Estimated by a model fitted to DFT

With estimated HSE06, we obtain for In on Si's site next to interstitial H in 4H-SiC a binding energy for E_F pinned at the conduction band's bottom of -0.37 eV.
With ML-r2SCAN, we obtain for Fe on the Ge site paired with a Ge vacancy with charge -3 in GeO2 (rutile) a migration energy of 2.8 eV.
With ML-estimated DFT-HSE06, we obtain for a lithium interstitial neighboring a vanadium interstitial in Si (remark: shallow levels aren't counted) a (2+/+) double donor level below the conduction band of 0.61 eV.
Calculations on one Fe atom in place of a host Al atom in the first coordination shell of Ga at a site normally held by Al in α-Al2O3 with surrogate HSE06 (remark: shallow levels aren't counted) yield a transition level above valence band (-3/-4) of 8.09 eV.
With estimated HSE06, we obtain for Sn on Cd's site next to interstitial Co in zinc-blende CdTe in F-43m (remark: shallow levels aren't counted) a position of the +3/+1 level above the VBM of 0.46 eV.
With surrogate r2SCAN, we obtain for vacancy-mediated Cl_O (V_O partner) in the +3 charge state in ZrO2 (tetragonal) a migration energy of 1.4 eV.
Calculations on interstitial F next to interstitial N in wurtzite GaN in P63mc with ML-predicted HSE06 yield a binding energy for F_i(+1) + N_i(+1) → F_i–N_i(+2) of 1.69 eV.
With ML-predicted HSE06, we obtain for Fe in interstitial configuration in the +2 charge state in anatase TiO2 a diffusion barrier of 0.85 eV.
Calculations on the C_i-O_i complex in bixbyite Y2O3 with estimated HSE06 (remark: shallow levels aren't counted) yield a ε(+4/+2) above the valence band maximum of 0.49 eV.
Calculations on interstitial Si in the -2 charge state in litharge-type SnO with estimated r2SCAN yield a migration energy of 0.85 eV.
Calculations on Al on Mg's site next to Be on Mg's site in rock-salt MgO with ML-predicted HSE06 (remark: shallow levels aren't counted) yield a +1/0 ionization level above the VBM of 5.9 eV.
Calculations on a complex of aluminum substituting for hafnium and a Fe_i interstitial in hafnon, HfSiO4 with estimated HSE06 (remark: shallow levels aren't counted) yield a transition level below conduction band (0/-1) of 2.28 eV.
Calculations on Ta_int carrying total charge +3 in WS2 in P63/mmc (bulk 2H) with surrogate HSE06 yield a migration energy of 1.66 eV.
Calculations on a complex of Cd substituting for In and an extra, interstitial Co atom in zinc-blende InP with surrogate HSE06 yield a pair binding energy at total charge 0 of 0.49 eV.
With surrogate r2SCAN, we obtain for Ni migration by the interstitial mechanism in In2O3 in Ia-3 (bixbyite, charge +3) a migration enthalpy of 1.07 eV.
With ML-HSE06, we obtain for Zr on Zn's site next to interstitial Li in wurtzite ZnO a binding energy, neutral complex from neutral partners of -0.95 eV.
With ML-HSE06, we obtain for a complex of C in place of one N atom and In at a Si site in beta-Si3N4 in P63/m (remark: shallow levels aren't counted) a ε(-1/-2) referenced to the valence band edge of 3.11 eV.
Calculations on I on O moving with a neighbouring V_O in charge state +3 in La2O3 (hexagonal) with surrogate r2SCAN yield a rate-limiting migration barrier of 2 eV.
Calculations on the first-neighbour pair formed by the Be interstitial and the N_i defect in zinc-blende ZnS with surrogate HSE06 yield a pair binding energy at total charge +1 of 2.17 eV.
Calculations on Fe on B's site next to interstitial Be in bulk hexagonal BN with estimated HSE06 yield a pair binding energy for a Fermi level at the conduction band's bottom of 1.4 eV.
With surrogate HSE06, we obtain for the Be interstitial adjacent to In at a site normally held by Ga in zinc-blende GaAs in F-43m a Fermi-level-dependent binding energy at the conduction band's bottom of 0.1 eV.
With ML-predicted HSE06, we obtain for a nearest-neighbor pair of interstitial Be and substitutional P on the Ca sublattice in fluorite CaF2 (remark: shallow levels aren't counted) a E_C − ε(+4/+3) of 7.22 eV.
With estimated HSE06, we obtain for the +1 state of interstitially diffusing As in wurtzite AlN an activation energy for migration of 1.18 eV.
Calculations on Be on Cu's site next to Na on Cu's site in Cu2O in Pn-3m with ML-HSE06 yield a binding energy (positive if they attract) (Fermi level at mid-gap) of 0.4 eV.
With ML-predicted HSE06, we obtain for the B_Mo-Li_i pair in 2H-MoS2 in P63/mmc a reaction energy gain for B_Mo(-2) + Li_i(+1) → B_Mo–Li_i(-1) of 1.3 eV.
With ML-predicted HSE06, we obtain for the nearest-neighbour configuration of Mg at a site normally held by Zn and As substituting for Zn in InGaZnO4 in P2/m (an ordered alloy) a neutral-state association energy of 0.06 eV.
With ML-predicted r2SCAN, we obtain for P_Y–V_Y pair, q = -1 in rhombohedral YOF a migration barrier of 3.14 eV.
With ML-estimated r2SCAN, we obtain for hafnium migration by the vacancy mechanism in TaC in Fm-3m (rock-salt, on Ta's site, paired with a vacancy of Ta) a kinetic barrier to long-range diffusion of 4.87 eV.
Calculations on P replacing a Si atom paired with substitutional Ta on the Si sublattice in zircon-type ZrSiO4 with ML-predicted HSE06 (remark: shallow levels aren't counted) yield a location of ε(+2/0) above the valence band edge of 4.95 eV.
Calculations on an interstitial O atom paired with Ca on the Si sublattice at nearest-neighbour distance in α-quartz SiO2 with surrogate HSE06 (remark: shallow levels aren't counted) yield a 0/-1 charge-state transition energy above the VBM of 2.66 eV.
Calculations on palladium migration by the interstitial mechanism in GaSb in F-43m (zinc-blende, charge 0) with estimated r2SCAN yield an activation energy for migration of 0.33 eV.
With estimated r2SCAN, we obtain for N migration by the interstitial mechanism in ZnTe in F-43m (zinc-blende, charge -3) a migration barrier of 1.41 eV.